{"compound": "C10H4Br4N2", "space_group": "Cc", "system": "C on Br's site, in the growth that favours it most", "method": "ML-r²SCAN with HSE06 band edges", "remark": "further charges may be stable", "formation energy with Fermi level in mid gap [eV]": 2.6}
{"compound": "As₄S₄", "space_group": "No. 14", "system": "interstitial iodine", "method": "an ML model of the study of a defect (r²SCAN+rVV10, against HSE06's band edges)", "remark": "further charges may be stable", "defect's formation energy in mid-gap, under the growth that favours it [eV]": 2.1}